Machine-learning estimates, not calculations

| formula | space group | system | method | remark | result |
|---|---|---|---|---|---|
| HfZrO4 | Pc | Cd on Zr's site next to Cu on Hf's site, an ordered alloy | ML-predicted hybrid DFT (HSE06) | shallow levels aren't counted | (0/-1) CTL below the CBM 4.67 eV |
| Si | - | chlorine interstitial defect paired with a copper interstitial defect | ML-estimated hybrid DFT (HSE06) | - | binding energy for (Cl$_{i}$–Cu$_{i}$) (q = +1) formed from Cl$_{i}$ (q = +1) + Cu$_{i}$ (q = 0) (> 0 is attractive) 0.51 eV |
| monoclinic ZrO2 | P21/c | B on Zr's site next to interstitial Cl | ML-predicted hybrid DFT (HSE06) | shallow levels aren't counted | (+2/+1) CTL above the VBM 0.76 eV |
| theta-Al2O3 | C2/m | K on Al's site next to La on Al's site | ML-predicted hybrid DFT (HSE06) | - | binding energy for (K$_{Al}$–La$_{Al}$) (q = -2) formed from K$_{Al}$ (q = -2) + La$_{Al}$ (q = 0) (> 0 is attractive) 0.33 eV |
| anatase (TiO$_{2}$) | - | substitutional magnesium on the titanium site paired with a lithium interstitial defect | ML-estimated hybrid DFT (HSE06) | - | binding energy for neutral defects (> 0 is attractive) 2.6 eV |
| monoclinic HfO$_{2}$ | P2$_{1}$/c | substitutional scandium on the hafnium site paired with a vanadium interstitial defect | estimated hybrid DFT (HSE06) | shallow levels aren't counted | (+1/0) CTL above the VBM 3.56 eV |
| 4H-SiC | - | substitutional boron on the silicon site paired with a copper interstitial defect | estimated hybrid DFT (HSE06) | - | binding energy for neutral defects (> 0 is attractive) 3.9 eV |
| zinc-blende GaAs | F-43m | Fe on Ga's site next to interstitial H | estimated hybrid DFT (HSE06) | - | binding energy for (Fe$_{Ga}$–H$_{i}$) (q = 0) formed from Fe$_{Ga}$ (q = -1) + H$_{i}$ (q = +1) (> 0 is attractive) 0.94 eV |
| monoclinic InGaZnO$_{4}$ | P2/m | substitutional beryllium on the zinc site paired with substitutional hafnium on the indium site, ordered alloy phase | surrogate hybrid DFT (HSE06) | shallow levels aren't counted | (+2/+1) CTL below the CBM 2.93 eV |
| zinc-blende GaP | F-43m | P on Ga's site next to Ta on Ga's site | ML-hybrid DFT (HSE06) | shallow levels aren't counted | (+2/+1) CTL above the VBM 1 eV |
| WS2 | P63/mmc | Ga migration by the interstitial mechanism, bulk 2H, charge +3 | ML-estimated DFT (r2SCAN) | - | migration barrier 1.11 eV |
| wurtzite ZnO | P63mc | Mo on Zn's site next to interstitial Fe | ML-predicted hybrid DFT (HSE06) | shallow levels aren't counted | (+4/+3) CTL above the VBM 0.52 eV |